Estimated by a model fitted to DFT

Pm-3m SmRh(110) on Pm-3m SrTiO3(110); surrogate r²SCAN+rVV10 (remark: this method failed a lab check: work of separation); work of separation: 1.8 J/m²
hexagonal Ta2GaC (0001)/orthorhombic FeAl6 (001) interface; surrogate r²SCAN+rVV10; work of separation: 4.2 J/m²
P63/mmc Ti2AlN(0001) on P-3c1 Mg4Nb2O9(0001); surrogate r²SCAN+rVV10 (remark: this method failed a lab check: work of separation); work of separation: 2.9 J/m²
cubic VTc (110)/SiC (110) (F-43m) interface; surrogate r²SCAN+rVV10 (remark: this method failed a lab check: work of separation); work of separation: 5 J/m²
orthorhombic CrB4 (101)/tetragonal Zr3Ge (100) interface; surrogate r²SCAN+rVV10; work of separation: 3.8 J/m²
hexagonal MoP (10-11)/cubic Cr3Si (110) interface; surrogate r²SCAN+rVV10; work of separation: 5.2 J/m²
cubic HfRu (110)/hexagonal Ru2B3 (10-11) interface; surrogate r²SCAN+rVV10; work of separation: 4.8 J/m²
hexagonal Ti (0001)/orthorhombic PdSi (111) interface; surrogate r²SCAN+rVV10; work of separation: 4.3 J/m²
orthorhombic Hf3AlN (001)/hexagonal CuScO2 (10-10) interface; surrogate r²SCAN+rVV10 (remark: this method failed a lab check: work of separation); work of separation: 2.3 J/m²
Fm-3m Ni(111) on I4/m Nb5Se4(110); surrogate r²SCAN+rVV10; work of separation: 2.4 J/m²
R-3c Ni3C(01-12) on P63/mmc Ti2GaN(0001); surrogate r²SCAN+rVV10; work of separation: 5.2 J/m²
I-42d CuBS2(101) on R-3m B6O(01-12); surrogate r²SCAN+rVV10; work of separation: 1.8 J/m²
orthorhombic PdSi (101)/cubic CoSi2 (111) interface; surrogate r²SCAN+rVV10; work of separation: 2.3 J/m²
cubic Co (111)/cubic HgF2 (111) interface; surrogate r²SCAN+rVV10 (remark: this method failed a lab check: work of separation); work of separation: 2.3 J/m²
cubic SrMnO3 (100)/orthorhombic NaMgF3 (010) interface; surrogate r²SCAN+rVV10; work of separation: 1.9 J/m²
cubic TaC (100)/cubic GaN (100) interface; surrogate r²SCAN+rVV10 (remark: this method failed a lab check: work of separation); work of separation: 3.5 J/m²
TiSi2 (001) (Cmcm)/cubic Pd (100) interface; surrogate r²SCAN+rVV10; work of separation: 4.7 J/m²
Pnma IrGe(001) on Pbcn Rh2O3(010); surrogate r²SCAN+rVV10 (remark: this method failed a lab check: work of separation); work of separation: 2.5 J/m²
P-3m1 Nd2O2Se(01-11) on I41/a CaZnF4(101); surrogate r²SCAN+rVV10; work of separation: 1.2 J/m²
InSe (0001) (P-6m2)/orthorhombic SrZnO2 (001) interface; surrogate r²SCAN+rVV10; work of separation: 0.4 J/m²
tetragonal Co2B (101)/tetragonal CuAu (001) interface; surrogate r²SCAN+rVV10; work of separation: 4 J/m²
R-3 Mo3Te4(01-12) on P63/mmc NiAs(10-10); surrogate r²SCAN+rVV10; work of separation: 0.8 J/m²
Pt(001) on V-ended SrVO3(001) (cubic perovskite structure); surrogate r²SCAN+rVV10 (remark: this method has passed no lab check, and failed one on pairs that react); work of separation: 1.7 J/m²
cubic LaPt2 (111)/rhombohedral Ba3V2O8 (0001) interface; surrogate r²SCAN+rVV10 (remark: this method failed a lab check: work of separation); work of separation: 1.7 J/m²